Estimated by a model fitted to DFT

Cu2ZnSiTe4(001) (I-42m) covered by KCl(100) (Fm-3m) was studied in ML-predicted r2SCAN+rVV10, where its work of separation equals 0.33 J/m2.

the 4H-structured SiC(10−10)/K(110) interface was studied in ML-predicted r2SCAN+rVV10 (remark: this method failed its lab check), where its work of separation equals 1.22 J/m2.

Cmcm VB(001) on P-3m1 AgScSe2(10-12) was studied in ML-predicted r2SCAN+rVV10 (remark: this method failed a lab check: work of separation), where its work of separation equals 2.07 J/m2.

Within ML-predicted r2SCAN+rVV10, P6/mmm MgB2(10-10) on I4/mmm ZrH2(101) is found to have a work of separation of 4.26 J/m2.

Within ML-predicted r2SCAN+rVV10, Fm-3m YSe(100) on I4/mmm Gd2BiO2(001) is found to have a work of separation of 1.89 J/m2.

Within ML-predicted r2SCAN+rVV10, P4/mmm TaRu(111) on P4/mmm Ba2Nb5O9(001) is found to have a work of separation of 2.81 J/m2.

Within ML-predicted r2SCAN+rVV10, P-3m1 CaMg2N2(10-11) on P63/mmc BN(0001) is found to have a work of separation of 0.32 J/m2.

Pm-3m ZrRh3(100) on Fm-3m PbSe(100) was studied in ML-predicted r2SCAN+rVV10 (remark: this method failed a lab check: work of separation), where its work of separation equals 2.3 J/m2.